Machine-learning estimates, not calculations

According to ML-r2SCAN+rVV10, RuO2 (100) (P4_2/mnm) grown on CrO2 (110) (P4_2/mnm) has a work of separation W_sep of 1.14 J m-2.

At the ML-r2SCAN+rVV10 level, I4/mmm VNi3(112) on R-3m RbSmO2(10-14) (remark: this method failed a lab check: work of separation) shows a work of separation W_sep of 1.29 J m-2.

According to ML-r2SCAN+rVV10, CuInS2 (101) (I-42d) grown on BaMgF4 (010) (Cmc2_1) has a work of separation W_sep of 0.31 J m-2.

According to ML-r2SCAN+rVV10, NbAs (001) (I4_1md) grown on Pr2O2S (01-11) (P-3m1) (remark: this method failed a lab check: work of separation) has a work of separation W_sep of 1.63 J m-2.